Please note that all values here are machine-learned estimates of the indicated method's results, not actual calculations or measurements. Some random noise has been added.

Within estimated HSE, the binding energy of the complex (energy cost of separating the pair) for neutral defects for Bi on the P site adjacent to N at an interstitial site (Bi$_\text{P}$–N$_\text{i}$) in InP comes to 0.2 eV.
For the binding energy (positive if they attract) (between neutral defects) of Pt at the Hf position paired with Sr at the Hf position in zircon-type HfSiO4, estimated HSE yields about 1.3 eV.
In this work, the association energy (energy released on pairing, with all species neutral) for a single Ga atom replacing W and an added vanadium atom on top of the layer on neighbouring sites in ML tungsten disulfide at the estimated HSE level is 3.6 eV.
The value we adopt for the estimated HSE binding energy (positive if they attract) (between neutral defects) of Re on C's site next to interstitial Co in C (Fd-3m) is about 5.3 eV.
System: Te on O's site next to interstitial Pd in rutile GeO2 (P42/mnm); functional: estimated HSE; E_b for neutral pair from neutral constituents (positive if bound): about 0.44 eV.
If estimated HSE is used for Cr on Mg's site next to interstitial F in MgO (Fm-3m), the resulting association energy (positive means attraction) for neutral defects is about 5.0 eV.
The binding energy (isolated defects minus complex) for neutral pair from neutral constituents that estimated HSE assigns to interstitial Al next to interstitial Ni in rutile SnO2 (P42/mnm) is -0.2 eV.
The estimated HSE number for the E_bind (neutral defects, positive = bound) of the complex formed by F substituting for O and Al substituting for Mg (F(O)–Al(Mg)) in rock salt MgO is 0.43 eV.
The short answer is that the estimated HSE binding energy (positive if they attract) (between neutral defects) for the Pt_i–B_Zr pair in monoclinic zirconium(IV) oxide (P2_1/c, #14) is 5.4 eV.
With estimated HSE, the binding energy (neutral defects, energy cost of separating the pair) for an arsenic–gold defect pair (As_S–Au_Zn) in zinc-blende ZnS (F4̄3m, cubic) is 1.2 eV.
